Compound & Theory & Remark & Threshold voltage shift ΔV$_{th}$ [V] \\
\hline
amorphous SiO$_2$/HfO$_2$ with a mixed-oxide dipole layer (75% Y, 25% Gd) & ML-r²SCAN & a learned potential made the glass; this method failed a lab check; the HfO2 is largely crystalline & -0.410 \\